Learned estimates of DFT results for possibly hypothetical materials.

Formula  Symmetry  System  Method  Remark  Result
WB₂ on top of CdTe(001)  -  -  ML-r2SCAN with HSE06 band edges  this method failed a lab check  n-type Schottky barrier height 0.32 eV
CdSr₃Se₄  P4̄3m  N substitutional on Se  an ML model of the study of a defect (r2SCAN, against HSE06's band edges)  further charges may be stable  ΔE_f of the defect at midgap under optimal growth conditions for its formation 3.39 eV
Al₂In₇P₉  P3̄  (101̄1) surface plane  an ML model of the study of adsorption in HSE06+D4 (starting from r2SCAN's structures)  -  energy change on hydrogen adsorption using the HSE06 hybrid functional with Grimme's D4 dispersion -0.05 eV
LaGaO3  R-3c  -  ML-r2SCANh  -  electronic contribution to the dielectric constant 4.40
Cu₂Ta₄S₁₁  C2  -  ML-r2SCAN+U  -  B_0 36.3 GPa
CuCl(110)/Gd₃BiO₃(100) heterojunction  -  -  ML-r2SCAN+rVV10 with HSE06 band edges  4f levels left out  valence band step from Gd₃BiO₃ to CuCl -2.14 eV
amorphous Sc0.7Si0.3O1.65 on Si3Ge  -  -  ML-r2SCAN with hybrid band edges  a learned potential made the glass; this method failed a lab check  conduction band step from Si₃Ge to Sc₀.₇Si₀.₃O₁.₆₅ 2.24 eV
amorphous As39Ge13Si8Te40  -  -  ML-r2SCAN+D3  a learned potential made the glass  formation energy 0.08 eV/atom
MgSiN₂(100) on a TlBiS₂(101̄4) substrate  -  -  ML-r2SCAN+rVV10  this method failed a lab check  W_sep 1.16 J/m^2
BaYb₆Pb₇O₂₄  P2₁/m  -  ML-DFT (r2SCAN)  -  ΔE_f -2.12 eV/atom
MnInF3  Pm-3m  -  ML-r2SCAN+U  -  electron band mass 0.45 mₑ
ScPd₃(110) contact on KMgH₃(110)  -  -  ML-r2SCAN+rVV10 with HSE06 band edges  this method failed a lab check  n-type Schottky barrier height 1.01 eV
Fm-3m Au(111) on Fm-3m Mg2Ge(111)  -  -  ML-r2SCAN+rVV10  this method failed a lab check  W_sep 1.54 J/m^2
Mg₆BeZn₂Cd₃Se₁₂  C2/c  -  ML-r2SCAN+rVV10  -  effective mass of a hole (m*_h) 1.20 mₑ
LaScO₃/Ba₀.₅Pb₀.₅Zr₀.₅Ge₀.₅O₃ heterojunction on a (001) SrTiO₃ substrate  -  -  an ML model of a dielectric-dependent hybrid+SOC  this method failed a lab check  conduction band step from LaScO₃ to Ba₀.₅Pb₀.₅Zr₀.₅Ge₀.₅O₃ -1.53 eV
RhO2 on SiGe(110)  -  -  ML-DFT (r2SCAN)  -  interfacial energy σ -5.58 J/m^2
W6MnAs2  P-62m  -  ML-DFT (r2SCAN)  -  bare plasma frequency ω_pl 3.26 eV
Ag₂RhCu  F4̄3m  (110) surface plane  ML-DFT (r2SCAN)  -  surface energy γ 1.32 J/m^2
CsAl₅Se₈  C2/m  -  ML-DFT (r2SCAN)  -  effective mass of a hole (m*_h) 0.98 mₑ
a-Sn₀.₅₈Si₀.₄₂O₂  -  -  ML-DFT (r2SCAN)  a learned potential made the glass  dielectric constant κ (static) 9.2
Tl3Bi3NpS8  R-3m  -  ML-r2SCAN+rVV10  -  effective mass of a hole (m*_h) 0.64 mₑ
a-SiO₂/(Al,Ho)O_x/a-HfO₂ (Al:Ho = 50:50 in the interlayer)  -  -  ML-DFT (r2SCAN)  a learned potential made the glass; this method failed a lab check; the HfO2 is largely crystalline  shift in threshold voltage -0.152 V
Ti₃Sb on top of Ge(001)  -  -  ML-r2SCAN with HSE06 band edges  this method failed a lab check  n-type Schottky barrier height 0.49 eV
UNb₃  Fm3̄m  -  ML-DFT (r2SCAN)  -  predicted energy gap 0.00 eV
N₁₅H₂₃CuSi  P1̄  -  ML-r2SCAN+rVV10  -  ΔE_f -0.24 eV/atom
a-Te₀.₅₆Sn₀.₂₆S₀.₁₈  -  -  ML-r2SCAN+rVV10  a learned potential made the glass  modulus of elasticity in tension 22.8 GPa
amorphous As14In15Se71  -  -  ML-r2SCAN+rVV10  a learned potential made the glass  mass density ρ_m 4.81 g cm⁻³
P₀.₇Mg₀.₃O₂.₀₅/GaN interface  -  -  ML-r2SCAN with hybrid band edges  a learned potential made the glass; this method failed a lab check  conduction band step from GaN to P₀.₇Mg₀.₃O₂.₀₅ 4.45 eV
GeSeS  C2/m  -  ML-r2SCAN and r2SCAN+rVV10  -  static ε_r 7.8
a-Mg₀.₄₉Al₀.₃₉Ge₀.₁₂O₁.₃₂  -  -  an ML model of a learned potential  -  ρ_mass 3.06 g cm⁻³
LaSn₃ on top of 6H-SiC(0001)  -  -  ML-r2SCAN with HSE06 band edges  this method failed a lab check  n-type Schottky barrier height 1.05 eV
Pnma SrCO3(100) on Fd-3m Si(111), fit 2  -  -  ML-r2SCAN+rVV10  this method failed a lab check  W_sep 1.08 J/m^2